Approximate values from a learned model (not calculations).

We ran ML-HSE06 on a neutral vacant sulfur site (Va_{S}) in AgMgInS₃ (C222₁, No. 20) and found that its change in net magnetic moment per vacancy is 0.00 μB.
We ran ML-r2SCAN on a neutral vacant chromium site (Va_{Cr}) in CrSe₂Ge (P4/mmm, No. 123) and found that its change in net magnetic moment per vacancy is -2.52 μB.
When a neutral vacant carbon site (Va_{C}) in SmScMnNbC₃ (Cm, No. 8) is calculated with ML-r2SCAN (remark: 4f moments left out), the change in net magnetic moment per vacancy is 0.63 μB.
We ran ML-r2SCAN on a neutral vacant nitrogen site (Va_{N}) in Zr₂ZnN (P6₃/mmc, No. 194) and found that its change in net magnetic moment per vacancy is 0.00 μB.